Surrogate-model predictions

estimated HSE06 run on w-AlN, B_Al-Cl_N pair (remark: shallow levels aren't counted) finished: depth of the +1/0 level below the CBM = 0.96 eV
estimated HSE06 run on zinc-blende GaAs (space group F-43m), O_As-W_Ga pair (remark: shallow levels aren't counted) finished: charge transition level (0/-1) below the conduction band minimum = 0.05 eV
estimated r2SCAN run on SiC (space group P63mc), cadmium migration by the vacancy mechanism, 4H, on Si's site, paired with a vacancy of Si, charge +2 finished: migration barrier = 4.16 eV
ML-HSE06 run on HfZrO4 (space group Pc), Y substituting for Hf paired with B substituting for Hf at nearest-neighbour distance, an ordered alloy finished: binding energy for E_F pinned at the conduction band's bottom = -0.2 eV
ML-predicted r2SCAN run on AlAs (space group F-43m), Zr(i) carrying total charge +2, zinc-blende finished: rate-limiting migration barrier = 1.73 eV
ML-estimated r2SCAN run on InP (space group F-43m), Mn on interstitial sites in the +3 charge state, zinc-blende finished: migration barrier = 1.18 eV
ML-HSE06 run on cubic BN, I substituting for N in the first coordination shell of interstitial H finished: fixed-charge binding energy for I_N(+2) + H_i(-1) → I_N–H_i(+1) = 2.74 eV
estimated HSE06 run on silicon, N_Si-Li_i complex (remark: shallow levels aren't counted) finished: +1/0 charge-state transition energy above the VBM = 0.01 eV
ML-predicted HSE06 run on α-Al2O3, rhenium on the aluminum site beside lanthanum at an aluminum site (remark: shallow levels aren't counted) finished: transition level for -2/-3 relative to the VBM = 8.11 eV
ML-predicted HSE06 run on monoclinic ZrO2, interstitial Cr immediately neighbouring one Si atom in place of a host Zr atom (remark: shallow levels aren't counted) finished: transition level above valence band (+1/0) = 3.85 eV
ML-predicted HSE06 run on anatase TiO2, Zr_Ti substitutional defect as a nearest neighbour of the Cr_i defect finished: energy released by the reaction Zr_Ti(0) + Cr_i(0) → Zr_Ti–Cr_i(0) = 0.03 eV
ML-estimated HSE06 run on bixbyite In2O3 (space group Ia-3), complex of an In_O substitution and zirconium in place of one indium atom finished: binding energy (attraction positive) for In_O(+1) + Zr_In(+1) → In_O–Zr_In(+2) = -0.05 eV
estimated r2SCAN run on Sc2O3, Mn(Sc) diffusing via V(Sc) carrying total charge -3, bixbyite finished: rate-limiting migration barrier = 2.26 eV
estimated DFT-r2SCAN run on zirconium silicate (space group I4₁/amd), interstitial vanadium diffusion, zircon-type, +5 charge state finished: migration barrier = 0.97 eV
ML-predicted HSE06 run on wurtzite ZnO (space group P63mc), Sn at a site normally held by Zn next to Mn at an interstitial site finished: binding energy for Sn_Zn(+1) + Mn_i(0) + e⁻ → Sn_Zn–Mn_i(0) = 0.76 eV
ML-r2SCAN run on LiTaO3 (space group R3c), 0 state of Cu_int, rhombohedral finished: migration barrier = 0.8 eV